# A fitted model's guesses for materials that may not exist

1. Y12Sc4Te9N8O3 (C2/m), evaluated at temperature T = 300 K: ML-r2SCAN κ_ph 3.19 W/m-K
2. Ta4Ti4Cr3Pd2O12 (R3m), evaluated at temperature T = 300 K: ML-r²SCAN+U κ_ph 9.2 W/m-K
3. Li3Mg3CrN5 (lithium magnesium chromium nitride) (Pc), evaluated at temperature T = 300 K: ML-r2SCAN κ_ph 8.6 W/m-K
4. NdTi(PO4)2 (C2), evaluated at temperature T = 300 K: ML-r²SCAN+U κ_ph 3.27 W/m-K
5. In4N3P (P-43m), evaluated at temperature T = 300 K: ML-r²SCAN+rVV10 κ_ph 56 W/m-K
6. SrMg3(P2Se7)2 (P21/c), at 300 K: ML-r2SCAN κ_ph 0.71 W/m-K
7. CaFeTi(PO4)3 (R3c), evaluated at temperature T = 300 K: ML-r²SCAN+U κ_ph 1.71 W/m-K
8. Sc2S3 (scandium sulfide) (Fddd), evaluated at temperature T = 300 K: ML-r²SCAN+rVV10 κ_ph 5.6 W/m-K
9. Sr2ZnMoN4 (strontium zinc molybdenum nitride) (Pnna), evaluated at temperature T = 300 K: ML-r2SCAN κ_ph 3.14 W/m-K
10. PuMnNi3Te3Pd4O24 (P-1), at 300 K: ML-r²SCAN+U κ_ph 8.0 W/m-K
11. SrBaOSe (P63mc), evaluated at temperature T = 300 K: ML-r2SCAN κ_ph 3.14 W/m-K
12. In3ScO6 (R-3), at 300 K: ML-r2SCAN κ_ph 11.4 W/m-K